Machine-learning estimates, not calculations

rutile SnO2 (space group P42/mnm), vacancy of O next to interstitial Be by estimated HSE06 hybrid DFT -> Eb for EF at the CBM (isolated defects minus complex) 0.55 eV
rock-salt MgO (space group #225), interstitial Bi (Bi_{i}) diffusion, +3 charge state by surrogate HSE06 hybrid DFT -> migration barrier 1.97 eV
cubic Y2O3 (space group Ia-3), F on O's site next to Se on O's site by ML-estimated HSE06 hybrid DFT (remark: shallow levels aren't counted) -> (1+/1-) charge transition level above the VBM 4.9 eV
cubic In2O3, Be–Be defect pair (Be_{In}–Be_{In}) by ML-predicted HSE06 hybrid DFT -> Eb for (Be_{In}–Be_{In})^{2+} formed from Be_{In}^{1+} + Be_{In}^{1+} (isolated defects minus complex) 1.02 eV
alpha-GaN, Re–S defect pair (Re_{Ga}–S_{N}) by ML-HSE06 hybrid DFT -> Eb for (Re_{Ga}–S_{N})^{3+} formed from Re_{Ga}^{2+} + S_{N}^{1+} (isolated defects minus complex) -1.27 eV
low quartz (SiO2), Nb–K defect pair (Nb_{Si}–K_{i}) by ML-predicted HSE06 hybrid DFT (remark: shallow levels aren't counted) -> (1+/0) charge transition level above the VBM 4.72 eV
monoclinic HfO2 (space group P21/c), Ba on Hf's site next to Sr on Hf's site by surrogate HSE06 hybrid DFT (remark: shallow levels aren't counted) -> (0/2-) charge transition level above the VBM 1.55 eV
hexagonal La2O3 (space group #164), Ge–S defect pair (Ge_{La}–S_{O}) by ML-HSE06 hybrid DFT -> Eb for neutral pair from neutral constituents (isolated defects minus complex) 1.19 eV
HfZrO4 (space group Pc), Ca on Zr's site next to interstitial F, an ordered alloy by estimated HSE06 hybrid DFT -> Eb for (Ca_{Zr}–F_{i})^{1-} formed from Ca_{Zr}^{0} + F_{i}^{1-} (isolated defects minus complex) 1.58 eV
4H-SiC, P–Pd defect pair (P_{C}–Pd_{Si}) by surrogate HSE06 hybrid DFT (remark: shallow levels aren't counted) -> (0/1-) charge transition level above the VBM 1.87 eV
w-AlN, As–Ti defect pair (As_{N}–Ti_{Al}) by ML-estimated HSE06 hybrid DFT -> Eb for EF at the CBM (isolated defects minus complex) 0.68 eV
beta-Ga2O3, W–Zn defect pair (W_{Ga}–Zn_{Ga}) by surrogate HSE06 hybrid DFT -> Eb for neutral pair from neutral constituents (isolated defects minus complex) 3.06 eV